Compound	Symmetry	System	Functional	Energy to exchange two nearby atoms [eV]
Sc₃In₂BiAu₁₀	P4/mmm	Bi and Au on each other's sites, charge: 0	ML-r²SCAN	0.75
Sn₉Ge₃Sb₈Te₂₄	R3m	Sb and Ge on each other's sites, charge: 0	ML-r2SCAN+rVV10	-0.16